ML estimates for known or invented materials (not simulated directly):

[ML-HSE06] SrAg3Sb2Au6F36 (Cmc21): estimated band-gap energy = 2.3 eV
[ML-r2SCAN] Pt host with Re solute at T = 900 K: intergranular segregation free energy = 0.0 eV
[ML-r²SCAN+rVV10] δ-ZnCl2 (010)/cubic BaSnO3 (100) (remark: this method failed a lab check): work of separation (WoS) = 0.9 J/m^2
[ML-HSE06] InAuZr (F-43m, No. 216), bismuth replacing indium (Bi_In) (remark: further charges may be stable): transition level ε(+/0) measured from the VBM = 0.6 eV
[ML-HSE06] ordered ZnSe0.75S0.25 (R3m, No. 160), nitrogen replacing sulfur (N_S) (remark: further charges may be stable): transition level ε(0/−) measured from the VBM = 0.1 eV
[ML-r²SCAN+U] MgFeAlO4 (Cmcm), (110) surface, from the bulk band edges: ionization energy = 5.5 eV
[ML-r2SCAN] Sn (I4_1/amd, No. 141), dilute limit of Ru doping: solution energy referenced to the solute's elemental chemical potential = 1.0 eV
[ML-r2SCAN] SnGa3MgP5 (C222_1, No. 20): formation enthalpy = -0.5 eV/atom
[ML-r²SCAN+rVV10] AcPu2Be9InBi3Pt2 (P-1): formation enthalpy = -0.4 eV/atom
[ML-r²SCAN with hybrid band edges] Si3Ge/Y0.7Hf0.3O1.41N0.16 interface (remark: a learned potential made the glass; this method failed a lab check): conduction-edge offset (insulator relative to the semiconductor) = 1.8 eV
[ML-r2SCAN] YMgNH2 (P3m1, No. 156): shear elastic modulus = 67 GPa
[ML-r2SCAN] Ga6W2Ti(0 2 1) (C222, No. 21): γ_surf = 1.5 J/m^2